Rough figures, taken from calculations and perturbed at random.

The entry for monolayer bismuth selenide stacked on monolayer germanium diiodide records the approximate r2SCAN+rVV10 with HSE06 band edges conduction band offset (Bi<sub>2</sub>Se<sub>3</sub> relative to GeI<sub>2</sub>) as -1.75 eV.
In this work, the conduction band offset (BN relative to PtSeTe) for monolayer boron nitride stacked on monolayer PtSeTe at the approximate r2SCAN+rVV10 with HSE06 band edges level is about 2.5 eV.
The approximate r2SCAN+rVV10 with HSE06 band edges prediction for the conduction band offset (PbBi<sub>2</sub>Te<sub>4</sub> relative to Bi<sub>2</sub>Te<sub>2</sub>S) of PbBi2Te4 on Bi2Te2S is about -0.02 eV.
Applied to monolayer MoSSe stacked on monolayer PtTeS, approximate r2SCAN+rVV10 with HSE06 band edges gives the conduction band offset (MoSSe relative to PtTeS) as about 1.4 eV.
The approximate r2SCAN+rVV10 with HSE06 band edges number for the conduction band offset (HfNCl relative to BiITe) of monolayer hafnium nitride chloride stacked on monolayer BiITe is about 0.85 eV.
Based on approximate r2SCAN+rVV10 with HSE06 band edges, the conduction band offset (phosphorene relative to WS<sub>2</sub>) for monolayer phosphorene stacked on monolayer tungsten disulfide is estimated at -0.2 eV.
Next is monolayer In2Se3-oct stacked on monolayer zirconium triselenide (remark: unreliable, as it has next to no gap), where approximate r2SCAN+rVV10 with HSE06 band edges puts the conduction band offset (In<sub>2</sub>Se<sub>3</sub>-oct relative to ZrSe<sub>3</sub>) at -0.54 eV.
Density functional theory with approximate r2SCAN+rVV10 with HSE06 band edges puts the conduction band offset (GeBi<sub>2</sub>Te<sub>4</sub> relative to MoSeTe) for monolayer GeBi<sub>2</sub>Te<sub>4</sub> stacked on monolayer MoSeTe at about -0.8 eV.
Result for ZrSSe on Mo0.25W0.75Se2, approximate r2SCAN+rVV10 with HSE06 band edges level, conduction band offset (ZrSSe relative to Mo<sub>0.25</sub>W<sub>0.75</sub>Se<sub>2</sub>): -1.28 eV.
What does approximate r2SCAN+rVV10 with HSE06 band edges give for the conduction band offset (PtSTe relative to PbI<sub>2</sub>) of monolayer PtSTe stacked on monolayer lead iodide? about 0.6 eV.
At the approximate r2SCAN+rVV10 with HSE06 band edges level, the conduction band offset (GaTe relative to ZrSe<sub>3</sub>) for GaTe on ZrSe3 is about 1.24 eV.
The short answer is that the approximate r2SCAN+rVV10 with HSE06 band edges conduction band offset (In<sub>2</sub>Se<sub>3</sub>-tet relative to Bi<sub>2</sub>Te<sub>3</sub>) for In2Se3-tet on Bi2Te3 is 1.55 eV.
